None of the values below was calculated or measured; each is a machine-learned estimate of what the named method would yield. Some random noise has been added.

Within the estimated HSE06 hybrid DFT approximation, the binding energy of the complex (positive means attraction) for neutral defects for a pair made of a rhenium-for-silicon substitution and a hydrogen-for-germanium substitution in zinc-blende Si0.5Ge0.5 (ordered mixed crystal) takes the value 2.8 eV.
Note that the estimated HSE06 hybrid DFT interstitial trapping energy (energy before capture minus energy after, neutral charge states throughout) for the defect in Ge made by adding Cl at an interstitial site to the dopant-decorated vacancy In4V is 3.2 eV.
Evaluating the binding energy (positive if they attract) (between neutral defects) for vanadium in an interstitial position adjacent to zinc in an interstitial position in Ge with estimated HSE06 hybrid DFT gives 1.2 eV.
Our estimated HSE06 hybrid DFT estimate of the interstitial detachment energy (cost of moving the added interstitial far from the cluster, all species neutral) for the Fe interstitial added to the dopant-decorated vacancy Al2V in diamond cubic Si (Fd-3m) is about 2.33 eV.
The pairing energy (energy cost of separating the pair) for neutral pair from neutral constituents that estimated HSE06 hybrid DFT assigns to the Bi-In pair (Bi_Ge–In_Ge) in diamond-cubic germanium is 0.9 eV.
Question: For the vacancy-dopant cluster STe3V in diamond cubic silicon (Fd-3m, no. 227) (remark: all defects neutral), what is the total cluster binding energy in estimated HSE06 hybrid DFT? Answer: about 10.9 eV.
